{"formula": "non-crystalline Al36.7Mg4.1O59.2", "xc": "ML-HSE", "remark": "a learned potential made the glass", "estimated band gap including tail states [eV]": 5.09}
{"formula": "YOF (0001) (R-3m)/HfO2 (100) (Pca2_1) junction", "xc": "ML-r2SCAN+rVV10", "remark": "this method failed a lab check", "ideal work of separation [J m⁻²]": 1.54}
{"formula": "P63/mmc Zr(0001) on C2/c Ba2ZnO3(001)", "xc": "ML-r2SCAN+rVV10", "remark": "this method failed a lab check", "ideal work of separation [J m⁻²]": 1.72}
{"formula": "Sc2Al2ZnGa12", "sg": "P-1, triclinic", "xc": "ML-r²SCAN", "formation enthalpy [eV per atom]": -0.17}